Within ML-r²SCAN+rVV10 with HSE06 band edges, monolayer SnS contacted by Cu3Au(111) (remark: this method failed a lab check) is found to have an electron barrier of 1.0 eV.

Within ML-r²SCAN+rVV10, Na2O(110) (antifluorite type) with a Ru(0001) overlayer (remark: this method failed a lab check) is found to have a work of separation of 1.2 J/m².

monoclinic Fr3RbLiAgF9 (C2/c, monoclinic) was studied in ML-r²SCAN, where its mean electron effective mass equals 16 m_e.

IrTi on amorphous SiO2 was studied in ML-r²SCAN (remark: a learned potential made the glass; this method failed a lab check), where its effective work function equals 3.9 eV.

Within ML-r²SCAN+rVV10, amorphous Zn44Ti33Si23 oxide (remark: a learned potential made the glass) is found to have a Young's modulus of 93 GPa.

a Ba3TiS5(001)/SrO(100) stack was studied in ML-r²SCAN+rVV10 with HSE06 band edges, where its valence offset (film less substrate) equals 1.6 eV.

Within ML-r²SCAN, tetragonal BaCoNiP2 (I-4m2, tetragonal) is found to have a plasma frequency of 3.9 eV.

KTbS2(0001) with a FeNi3(110) overlayer was studied in ML-r²SCAN+rVV10 (remark: this method failed a lab check), where its work of separation equals 0.5 J/m².